Estimates for ideal, clean interfaces

V<sub>3</sub>B<sub>4</sub>(001)/KPrS<sub>2</sub>(10-14) by ML-estimated r²SCAN+rVV10 (remark: this method failed a lab check: work of separation) → work of separation 1.4 J m⁻²
MoB(001)/Ag(110) by ML-estimated r²SCAN+rVV10 → work of separation 2.2 J m⁻²
ZnGeAs<sub>2</sub>(100)/Cu<sub>3</sub>NbSe<sub>4</sub>(100) by ML-estimated r²SCAN+rVV10 → work of separation 0.6 J m⁻²
SrSn(010)/Ca<sub>2</sub>SiO<sub>4</sub>(100) by ML-estimated r²SCAN+rVV10 (remark: this method failed a lab check: work of separation) → work of separation 1 J m⁻²